Machine-learning estimates, not calculations

Formula; Functional; Remark; Result
Im-3m K(110) on I4/mmm MoSi2(001); ML-r²SCAN+rVV10; -; separation work 1.01 J m⁻²
PtCoO2 (0001) [R-3m]/SrPd5 (0001) [P6/mmm]; ML-r²SCAN+rVV10; -; separation work 4.54 J m⁻²
SrSn (010) [Cmcm]/ZrH2 (101) [I4/mmm]; ML-r²SCAN+rVV10; -; separation work 0.84 J m⁻²
Al (100) [Fm-3m]/CoSn (0001) [P6/mmm]; ML-r²SCAN+rVV10; -; separation work 3.59 J m⁻²
P4/mmm NbRu(111) on Fm-3m GdSb(100); ML-r²SCAN+rVV10; -; separation work 2.98 J m⁻²
Sb (0001) [R-3m]/Ru7B3 (0001) [P63mc]; ML-r²SCAN+rVV10; -; separation work 2.78 J m⁻²
TaB2 (10-12) [P6/mmm]/MoO2 (001) [P42/mnm]; ML-r²SCAN+rVV10; -; separation work 2.8 J m⁻²
I4/mcm Fe2B(001) on R-3c Ga2O3(01-12); ML-r²SCAN+rVV10; this method failed a lab check: work of separation; separation work 2.42 J m⁻²
SrMg (111) [Pm-3m]/ErSb (100) [Fm-3m]; ML-r²SCAN+rVV10; -; separation work 1.21 J m⁻²
GaN (0001)B [P63mc]/MoS2 (0001) [P63/mmc]; ML-r²SCAN+rVV10; -; separation work 0.47 J m⁻²
P63/mcm Hf5Si3(10-10) on Pbcn BiVO4(010); ML-r²SCAN+rVV10; this method failed a lab check: work of separation; separation work 3.2 J m⁻²
CdAs2O6 (10-12) [P-31m]/Rb2SnCl6 (100) [Fm-3m]; ML-r²SCAN+rVV10; -; separation work 0.39 J m⁻²
HfS2 (0001) [P-3m1]/Sb2Te3 (0001) [R-3m]; ML-r²SCAN+rVV10; -; separation work 0.24 J m⁻²
LaRh (001) [Cmcm]/La2O3 (01-11) [P-3m1]; ML-r²SCAN+rVV10; this method failed a lab check: work of separation; separation work 1.1 J m⁻²
SrMg (100) [Pm-3m]/LaSeF (10-14) [P63/mmc]; ML-r²SCAN+rVV10; this method failed a lab check: work of separation; separation work 1.28 J m⁻²
Ca (111)/ZrC (110) (rock salt structure) interface; ML-r²SCAN+rVV10; this method has passed no lab check, and failed one on pairs that react; ideal work of separation (W_sep) 2.68 J m⁻²
Pnma PdGe(111) on P-3m1 ZrS2(0001); ML-r²SCAN+rVV10; this method failed a lab check: work of separation; separation work 0.89 J m⁻²
Cmcm ZrSi(001) on Cmc21 MoP2(010); ML-r²SCAN+rVV10; -; separation work 2.17 J m⁻²
Zr5Te6 (11-20) [P-3m1]/Pt2Ge (10-10) [P-62m]; ML-r²SCAN+rVV10; -; separation work 2.62 J m⁻²
PtGe2 (110) [Pnnm]/ErSb (100) [Fm-3m]; ML-r²SCAN+rVV10; -; separation work 1.21 J m⁻²
Ru5Si3 (010) [Pbam]/Ba3SnO (110) [Pm-3m]; ML-r²SCAN+rVV10; -; separation work 1.8 J m⁻²
I41/amd Sn(110) on P6/mmm NbAu2(11-20); ML-r²SCAN+rVV10; -; separation work 2.32 J m⁻²
Pm-3m NdCd(110) on P4/mmm BaNb4O6(100); ML-r²SCAN+rVV10; -; separation work 2.28 J m⁻²
ScGe (001) [Cmcm]/RbAgO (110) [I4/mmm]; ML-r²SCAN+rVV10; this method failed a lab check: work of separation; separation work 1.32 J m⁻²